Machine-learning estimates, not calculations

With ML-HSE06, we obtain for C on the N site paired with a Zn atom occupying a B site in h-BN (remark: shallow levels aren't counted) a +1/0 level, VBM-referenced of 0.72 eV.
With ML-estimated HSE06, we obtain for a single Nb atom replacing Si immediately neighbouring the Sn-on-Si substitution in low quartz (SiO2) (remark: shallow levels aren't counted) a ε(0/-1) above the valence band maximum of 5.4 eV.
With estimated HSE06, we obtain for an extra F atom between lattice sites and the Y-on-In substitution on neighbouring sites in zinc-blende InP [F-43m] (remark: shallow levels aren't counted) a transition level above valence band (+1/-1) of 0.31 eV.
With ML-HSE06, we obtain for interstitial In atoms in the +3 charge state in ZrSiO4 [I41/amd] (zircon-type) a migration barrier of 0.41 eV.